Neural-network predictions for known or invented materials

[ML-r2SCAN+rVV10] TaNaK₂S₄ (P2₁/m): hole mass = 1.78 m_e
[ML-r2SCAN] Pb₇SnBa₈F₄₈ (P1̄): hole mass = 19.4 m_e